Machine-learning estimates, not calculations

At the surrogate r²SCAN+rVV10 level, VH₂(111) [Fm3̄m]/Co(101̄1) [P6₃/mmc] shows an interface separation energy of 3.62 J/m^2.

At the surrogate r²SCAN+rVV10 level, Ni₃N(101̄1) [P6₃22]/BeTe(100) [F4̄3m] (remark: this method failed a lab check: work of separation) shows an interface separation energy of 2.63 J/m^2.